A fitted model's guesses for materials that may not exist

compound  space group  case  method  remark  result
hexagonal Ba3Al2As2P2  P-6m2  -  ML-r2SCAN  -  effective mass (holes) 0.57 m0
amorphous Ti61W39 alloy  -  -  ML-r2SCAN  a learned potential made the glass  ρ 10.04 g/cm3
BiMnVO5  P-1  (010) surface, from the bulk band edges  ML-HSE06  -  VBM depth below vacuum 6.98 eV
rhombohedral MnSi4Sn2Ge2Sb12  R-3m  neutral V_{Ge}, Ge-rich  ML-r2SCAN  -  E_f 1.17 eV